Values estimated by a neural network for real and hypothetical materials (not first-principles results)

Within ML-r²SCAN+rVV10, P4/nmm BiOI(001) covered by Pm-3m PrMg(100) (remark: this method failed a lab check) is found to have a work of separation W_sep of 0.92 J/m^2.
Within ML-r²SCAN+rVV10, Fd-3m La2Hf2O7(110) covered by P4/nmm ThOS(001) (remark: this method failed a lab check) is found to have a work of separation W_sep of 0.61 J/m^2.
Fm-3m DyH2(111) on P42/mnm MgF2(100) was studied in ML-r²SCAN+rVV10 (remark: this method failed a lab check), where its work of separation W_sep equals 0.78 J/m^2.
Within ML-r²SCAN+rVV10, Fddd Ag2SeO4(001) covered by Pm-3m BaNbO3(100) (remark: this method failed a lab check) is found to have a work of separation W_sep of 2.48 J/m^2.
Within ML-r²SCAN+rVV10, P-3m1 Er2O2Se(0001) covered by P-6m2 WC(10-10) (remark: this method failed a lab check) is found to have a work of separation W_sep of 1.36 J/m^2.
P4/mmm FePt(101) on Fm-3m CoSi2(111) was studied in ML-r²SCAN+rVV10 (remark: this method failed a lab check), where its work of separation W_sep equals 3.66 J/m^2.
Fd-3m LaMg2(111) covered by P4/mmm MnPt(110) was studied in ML-r²SCAN+rVV10 (remark: this method failed a lab check), where its work of separation W_sep equals 3.08 J/m^2.
Within ML-r²SCAN+rVV10, Fm-3m PbS(110) on F-43m BP(100) (remark: this method failed a lab check) is found to have a work of separation W_sep of 1.38 J/m^2.
R-3c LaAlO3(01-12) covered by R-3m KYS2(10-14) was studied in ML-r²SCAN+rVV10 (remark: this method failed a lab check), where its work of separation W_sep equals 1.10 J/m^2.
C2/c LiTa3O8(110) on Pm-3m RuAl(110) was studied in ML-r²SCAN+rVV10 (remark: this method failed a lab check), where its work of separation W_sep equals 1.47 J/m^2.
I4/mmm BaO2(001) covered by I-42d ZnSnAs2(110), coincidence cell 2 was studied in ML-r²SCAN+rVV10 (remark: this method failed a lab check), where its work of separation W_sep equals 0.45 J/m^2.
Within ML-r²SCAN+rVV10, I4/mmm PbF4(001) covered by Pm-3m Sc3InN(110) (remark: this method failed a lab check) is found to have a work of separation W_sep of 6.06 J/m^2.
R-3m RbTmS2(0001) covered by Pnma GeSe(100), coincidence cell 3 was studied in ML-r²SCAN+rVV10 (remark: this method failed a lab check), where its work of separation W_sep equals 0.24 J/m^2.
Within ML-r²SCAN+rVV10, P-3m1 MgBe2N2(10-11) covered by I4/mcm Cr5B3(112) (remark: this method failed a lab check) is found to have a work of separation W_sep of 2.09 J/m^2.
Pm-3m FeCo(110) on Amm2 BaTiO3(100) was studied in ML-r²SCAN+rVV10 (remark: this method failed a lab check), where its work of separation W_sep equals 1.89 J/m^2.
Im-3m W(100) covered by C2/m NbAs2(10-1) was studied in ML-r²SCAN+rVV10 (remark: this method failed a lab check), where its work of separation W_sep equals 3.62 J/m^2.
Within ML-r²SCAN+rVV10, Pnma YCrO3(110) covered by Fd-3m MgAl2O4(110) (remark: this method failed a lab check) is found to have a work of separation W_sep of 3.50 J/m^2.
Pa-3 PdSb2(110) on Fm-3m BaF2(110) was studied in ML-r²SCAN+rVV10 (remark: this method failed a lab check), where its work of separation W_sep equals 0.34 J/m^2.
I4/mmm Pt2Si(100) on R-3m Bi2Te3(0001) was studied in ML-r²SCAN+rVV10 (remark: this method failed a lab check), where its work of separation W_sep equals 0.86 J/m^2.
P41212 SiO2(001) on Fm-3m Co(111) was studied in ML-r²SCAN+rVV10 (remark: this method failed a lab check), where its work of separation W_sep equals 2.33 J/m^2.
R-3m CuGaO2(11-20) covered by P-3m1 Sb2Te(0001) was studied in ML-r²SCAN+rVV10 (remark: this method failed a lab check), where its work of separation W_sep equals 0.57 J/m^2.
I4/mmm La2O2Te(101) on I4/mcm TiSb2(112) was studied in ML-r²SCAN+rVV10 (remark: this method failed a lab check), where its work of separation W_sep equals 0.73 J/m^2.
R-3 ZnPtF6(11-20) covered by P63/mmc Co(10-11), coincidence cell 2 was studied in ML-r²SCAN+rVV10 (remark: this method failed a lab check), where its work of separation W_sep equals 1.89 J/m^2.
Within ML-r²SCAN+rVV10, Amm2 BaTiO3(100) covered by R-3c Al2O3(0001), coincidence cell 3 (remark: this method failed a lab check) is found to have a work of separation W_sep of 2.07 J/m^2.